Values estimated by a neural network for materials that may not exist:

La0.5Bi0.5ScO3/LaScO3 on a (001) SrTiO3 substrate; an ML model of a dielectric-dependent hybrid with spin–orbit coupling (remark: this method failed a lab check); hole barrier from the first layer into the second: 0.89 eV
In17Al3O34 in P1; ML-r²SCAN+U, with HSE06's ε∞; static permittivity: 14.0
Y5Cr3In2W2O21 in R3c, #161; ML-HSE06; predicted band gap: 3.11 eV
Hf2Pd5Pt(041) slab in Pbam, #55; ML-BEEF-vdW, on RPBE's structures; adsorption energy of O by BEEF-vdW: -0.65 eV